Learned estimates of DFT results for known or invented materials:

| Formula | Method | Remark | Valence offset (film less substrate) [eV] |
|---|---|---|---|
| F-43m CdTe(110) on R-3m BaGeF6(10-10) | ML-r²SCAN+rVV10 with HSE06 band edges | - | 5.34 |
| I-42d ZnSiAs2(110) on F-43m InAs(110) | ML-r²SCAN+rVV10 with HSE06 band edges | - | 0.06 |
| La2Zr2O7(110) [Fd-3m] deposited on UO3(110) [Pm-3m] | ML-r²SCAN+rVV10 with HSE06 band edges | - | -0.37 |
| CaI2(0001) [P-3m1] deposited on GaGeTe(0001) [R-3m] | ML-r²SCAN+rVV10 with HSE06 band edges | - | -2.23 |
| P4/nmm BiOCl(001) on Fm-3m ThO2(110), fit 3 | ML-r²SCAN+rVV10 with HSE06 band edges | - | -2.38 |
| I23 Bi12GeO20(110) on Pnna SnWO4(010) | ML-r²SCAN+rVV10 with HSE06 band edges | - | -1.04 |
| R-3m KPrTe2(0001) on P63/mmc MoTe2(0001) | ML-r²SCAN+rVV10 with HSE06 band edges | 4f levels left out | 1.17 |
| SiSe2(110) [Ibam] deposited on PbSe(100) [Fm-3m] | ML-r²SCAN+rVV10 with HSE06 band edges | - | -1.90 |
| Li2CN2(101) [I4/mmm] deposited on BaHCl(001) [P4/nmm] | ML-r²SCAN+rVV10 with HSE06 band edges | - | 0.68 |
| GeS(001) [Pnma] deposited on Ba3As2O8(01-15) [R-3m], lattice match 2 | ML-r²SCAN+rVV10 with HSE06 band edges | - | 3.29 |
| SiGe(110) [F-43m] deposited on SrO(100) [Fm-3m] | ML-r²SCAN+rVV10 with HSE06 band edges | - | 2.38 |
| Cu2GeS3(010) [Cc] deposited on PbZrO3(100) [Pbam] | ML-r²SCAN+rVV10 with HSE06 band edges | - | 0.68 |
| 6H SiC(0001)B deposited on Bi12SiO20(110) [I23] | ML-r²SCAN+rVV10 with HSE06 band edges | - | 1.05 |
| BaO2(001) [I4/mmm] deposited on LaFeO3(100) [Pnma] | ML-r²SCAN+rVV10 with HSE06 band edges | - | 0.17 |
| RbO(011) [Immm] deposited on SnNb2O6(001) [C2/c] | ML-r²SCAN+rVV10 with HSE06 band edges | - | 1.40 |
| LuN(100) [Fm-3m] deposited on LaTaO4(100) [P21/c] | ML-r²SCAN+rVV10 with HSE06 band edges | - | 3.46 |
| InI(001) [Cmcm] deposited on ZrO2(111) [Fm-3m], lattice match 2 | ML-r²SCAN+rVV10 with HSE06 band edges | - | 3.14 |
| R-3m B(01-12) on I4/mcm Ba3SiO5(001) | ML-r²SCAN+rVV10 with HSE06 band edges | - | 1.60 |
| MgO2H2(0001) [P-3m1] deposited on CsS(101) [Immm] | ML-r²SCAN+rVV10 with HSE06 band edges | - | -2.44 |
| RbCl(110) [Fm-3m] deposited on BP(111)B [F-43m], lattice match 2 | ML-r²SCAN+rVV10 with HSE06 band edges | - | -1.69 |
| P3121 Se(10-10) on I-42d MgGeP2(110) | ML-r²SCAN+rVV10 with HSE06 band edges | - | 0.36 |
| Cu2ZnGeSe4(101) [I-42m] deposited on InGa3N4(010) [Cm] [wurtzite (11-20)] | ML-r²SCAN+rVV10 with HSE06 band edges | - | 1.01 |
| F-43m CdSe(110) on P-4m2 AlInP2(100) [zincblende (110)] | ML-r²SCAN+rVV10 with HSE06 band edges | - | -0.36 |
| P21 Te2O5(100) on Fm-3m MgSe(100) | ML-r²SCAN+rVV10 with HSE06 band edges | - | -2.31 |
| RbTbSe2(0001) [R-3m] deposited on AlN(10-10) [P63mc] | ML-r²SCAN+rVV10 with HSE06 band edges | 4f levels left out | 4.24 |
| ThOSe(001) [P4/nmm] deposited on CdSnP2(100) [I-42d] | ML-r²SCAN+rVV10 with HSE06 band edges | - | -0.68 |
| C(110) [Fd-3m] deposited on In4Te3(010) [Pnnm] | ML-r²SCAN+rVV10 with HSE06 band edges | - | -1.38 |
| R3m MoS2(0001) on F-43m InP(110) | ML-r²SCAN+rVV10 with HSE06 band edges | - | -0.10 |
| MgH2(100) [P42/mnm] deposited on ZnGa2Se4(001) [I-4], lattice match 2 | ML-r²SCAN+rVV10 with HSE06 band edges | - | -1.86 |
| ZnSiN2(010) [Pna21] deposited on Ca3BN3(110) [P4/mmm] | ML-r²SCAN+rVV10 with HSE06 band edges | - | -1.50 |
| Mg2Ge(111) [Fm-3m] deposited on SrZrO3(100) [Pm-3m] | ML-r²SCAN+rVV10 with HSE06 band edges | - | 3.93 |
| AlSb(100) [F-43m] deposited on Ta3N5(110) [Cmcm] | ML-r²SCAN+rVV10 with HSE06 band edges | - | 1.94 |